To the reader: each result here is what a machine-learned model estimates the named functional would give, not a calculation or measurement. Some random noise has been added.

ML-predicted DFT-HSE06 puts the E_bind (positive means attraction) for neutral defects for the Ba_{Ge}–F_{i} pair in zinc-blende Si0.5Ge0.5 (modeled as an ordered alloy) at 2.3 eV.
Going by ML-predicted DFT-HSE06, the complex binding energy (positive if bound) for neutral defects for a defect pair of the copper interstitial and the sodium interstitial (Cu_i–Na_i) in zinc-blende SiGe (an ordered alloy) should be 1.0 eV.
Our ML-predicted DFT-HSE06 estimate of the binding energy of the complex (energy released on pairing) for neutral pair from neutral constituents for interstitial S paired with a substitutional Ni impurity at the Zn site (S_i–Ni_Zn) in zincblende zinc sulfide is 2.74 eV.
If ML-predicted DFT-HSE06 is used for Sb on P's site next to interstitial Cu in zinc-blende GaP (F-43m), the resulting binding energy of the complex (neutral pair from neutral constituents, positive = bound) is about 0.7 eV.
Our ML-predicted DFT-HSE06 estimate of the binding energy (positive if they attract) (between neutral defects) for the strontium-nickel pair (Sr_{Ge}–Ni_{i}) in germanium (Ge) is 1.8 eV.
